Formula; Space group; Theory; Bulk resistivity at room temperature [μΩ-cm]
tetragonal Mg₂Si₂Sr; I4/mmm, #139; ML-PBEsol; 40